Surrogate-model predictions

Q: What does ML-predicted r2SCAN+rVV10 give for RhSi(001) (FeSi type) with a Sr(111) overlayer (remark: this method has passed no lab check, and failed one on pairs that react)?
A: The separation work is 1.97 J/m^2.

Q: What does ML-predicted r2SCAN+rVV10 give for I4/mmm CsAuCl3(112) on F-43m GaP(110)?
A: The ideal work of separation (W$_{sep}$) is 0.41 J/m^2.

Q: What does ML-predicted r2SCAN+rVV10 give for the V$_3$B$_4$(001)/BaS(100) interface (remark: this method failed a lab check: work of separation)?
A: The ideal work of separation (W$_{sep}$) is 1.25 J/m^2.

Q: What does ML-predicted r2SCAN+rVV10 give for the ZrN(100)/BaSnO$_3$(100) interface (remark: this method failed a lab check: work of separation)?
A: The ideal work of separation (W$_{sep}$) is 2.62 J/m^2.

Task: estimate the ML-predicted r2SCAN+rVV10 result for the PbSe(111)/Cs$_2$O(0001) interface.
Answer: ideal work of separation (W$_{sep}$) 0.35 J/m^2

Task: estimate the ML-predicted r2SCAN+rVV10 result for the SrSiO$_3$(11$\bar{1}$)/tetragonal ZrO$_2$(100) interface.
Answer: ideal work of separation (W$_{sep}$) 0.83 J/m^2

Task: estimate the ML-predicted r2SCAN+rVV10 result for the ScPt(110)/Zr$_5$Ge$_3$(10$\bar{1}$0) interface.
Answer: ideal work of separation (W$_{sep}$) 3.2 J/m^2

Task: estimate the ML-predicted r2SCAN+rVV10 result for the FeNi$_3$(110)/ZnSe(110) interface (remark: this method failed a lab check: work of separation).
Answer: ideal work of separation (W$_{sep}$) 1.61 J/m^2